However they are worded, all statements below give machine-learned estimates of the named method's results, not calculations or measurements. Some random noise has been added.

Estimated work of separation (relaxed, with the impurity staying on whichever surface gives the lower energy) for the Ir(111)/ZrO2(-111) (baddeleyite structure) stack with 1.1e15 P atoms per square centimetre between the layers (remark: not checked against measurements) (ML-predicted r2SCAN): about 0.6 J/m2.
For silicon containing the vanadium interstitial attached to a vacancy whose nearest neighbours include one Sn, the interstitial detachment energy (cost of moving the added interstitial far from the cluster, all species neutral) at the ML-predicted HSE06 level of theory is about 2.3 eV.
The predicted work of separation (relaxed, with the impurity staying on whichever surface gives the lower energy) for the Mg(0001)/YF3(010) (β-YF3 structure) interface after the addition of N at 1/2 monolayer coverage (remark: this method failed a lab check: a work of adhesion's change between two substrates), using ML-predicted r2SCAN+rVV10, is about 0.67 J/m².
ML-predicted r2SCAN puts the interfacial work of separation (both surfaces relaxed, impurity retained by the one that binds it more strongly) for Au(111) deposited over S at a dose of 8.4e14 cm^-2 on rock salt-type NbN(001) (remark: not checked against measurements) at 0.3 J/m2.
Within the ML-predicted HSE06 approximation, the complex binding energy (sum of the two neutral formation energies minus that of the neutral pair) for Ru at a site normally held by Al in the first coordination shell of Te occupying one O site in Al2O3 (R-3c) takes the value about 1.65 eV.
Checked the ML-predicted HSE06 defect-pair binding energy for the 1NN complex of the P-on-O substitution with a single P atom replacing Sr in SrTiO3 (I4/mcm) (remark: all defects neutral) and got about 3.1 eV.
Here the bulk-to-interface transfer energy (dopant energy at the best interface site minus that in the semiconductor) for N occupying one Ge site at an interface site in the ScGe/Ge(001) stack (remark: an idealized interface) is given by ML-predicted r2SCAN as -3.26 eV.
When a vacant O site directly beside Cu on the La sublattice in rhombohedral LaAlO3 (remark: all defects neutral) is treated with ML-predicted HSE06, the binding energy is about 5.3 eV.
The entry for an interstitial Cu atom at the interface that Si(110) forms with La2Ni3 (remark: an idealized interface) records the ML-predicted r2SCAN segregation energy as -1.5 eV.
In the ML-predicted r2SCAN+rVV10 description of W(110) in contact with Nb2O5(111) (B-type pentoxide structure) across an interface containing N at 12.9 atoms per nm² (remark: this method failed a lab check: a work of adhesion's change between two substrates), the interfacial work of separation is 0.8 J/m².
Here the segregation energy (best interface site versus semiconductor bulk, negative values favour pile-up) for CuTe on Si(110) with the Mg_Si substitutional defect at the interface (remark: an idealized interface) is given by ML-predicted r2SCAN as -3.1 eV.
